These calculated values have been blurred a little, so none is exact

Formula & Symmetry & System & Method & Remark & Result \\
\hline
hexagonal lanthanum sesquioxide & P$\bar{3}$m1 & diffusion of interstitial phosphorus, charge state -1 & approximate r2SCAN meta-GGA & - & migration barrier (within the (0 0 1) plane) 0.98 eV \\
corundum aluminum(III) oxide & R$\bar{3}$c & diffusion of interstitial ruthenium, charge state +2 & approximate HSE06 hybrid DFT & At the highest saddle the closed shell isn't the lowest electronic state & migration barrier (along [0 0 1]) 3.84 eV \\
anatase titanium(IV) oxide & I4$_{1}$/amd & diffusion of interstitial tungsten, charge state +6 & approximate HSE06 hybrid DFT & In r2SCAN a form with the displaced host atom further from the guest, or the host further rearranged, lies up to 0.5 eV below the lowest compact form & migration barrier (in all three dimensions) 2.49 eV \\
zinc blende boron monoarsenide & F$\bar{4}$3m & vacancy-assisted diffusion of substitutional zirconium on boron sites, charge state -2 & approximate HSE06 hybrid DFT & - & migration barrier (in all three dimensions) 3.03 eV \\
garnet Y$_{3}$Al$_{5}$O$_{12}$ & Ia$\bar{3}$d & diffusion of interstitial sulfur, charge state -2 & approximate HSE06 hybrid DFT & r2SCAN's barrier changed by +0.52 eV from the smaller supercell to the larger, so it may not be converged in the cell's size; In r2SCAN a form with the displaced host atom further from the guest, or the host further rearranged, lies up to 0.4 eV below the lowest compact form & migration barrier (along [1 -1 -1]) 2.4 eV \\
diamond-cubic germanium & Fd$\bar{3}$m & diffusion of interstitial ruthenium, charge state 0, unpaired electrons: 2 & approximate r2SCAN meta-GGA & - & migration barrier (in all three dimensions) 0.12 eV \\
wurtzite gallium mononitride & P6$_{3}$mc & vacancy-assisted diffusion of substitutional calcium on gallium sites, charge state -4 & approximate HSE06 hybrid DFT & The guest and the vacancy have formal charges of one sign, so they may repel, and be kept together only by the definition & migration barrier (within the (0 0 1) plane) 2.22 eV \\
tetragonal zirconium(IV) oxide & P4$_{2}$/nmc & diffusion of interstitial aluminum, charge state +3 & approximate r2SCAN meta-GGA & 1 of the search's elastic bands or relaxations gave no result, which could hide a lower path; The r2SCAN search in 96 sites also met a path whose top is at only about 2.1 eV & migration barrier (within the (0 0 1) plane) 3.12 eV \\
InGaAs2 & P-4m2 & C migration by the interstitial mechanism, ordered zinc-blende, charge 0, unpaired electrons: 2 & approximate r2SCAN meta-GGA & The search reached its limit of time before it had tried every likely hop, so a lower path is likelier than usual; In r2SCAN, with 0 unpaired electrons, a form that isn't compact lies up to 0.2 eV below the one that the barrier counts from; In r2SCAN, at the highest saddle, a mostly filled level lies 0.22 eV above the host's conduction edge, so with that method's gap the defect may not hold this charge there; In HSE06 the form with 0 unpaired electrons is 0.08 eV lower, and its own barrier is 0.68 eV & migration barrier (within the (0 0 1) plane) 0.24 eV \\
C54 titanium disilicide & Fddd & vacancy-assisted diffusion of substitutional tin on titanium sites & approximate r2SCAN meta-GGA & - & migration barrier (along [1 0 1]) 4 eV \\
fluorite-type calcium difluoride & Fm$\bar{3}$m & vacancy-assisted diffusion of substitutional nickel on calcium sites, charge state -2, unpaired electrons: 2 & approximate HSE06 hybrid DFT & - & migration barrier (in all three dimensions) 1.75 eV \\
ordered crystalline indium gallium zinc oxide & P2/m & diffusion of interstitial bromine, charge state +1 & approximate r2SCAN meta-GGA & - & migration barrier (along [0 1 0]) 1.45 eV \\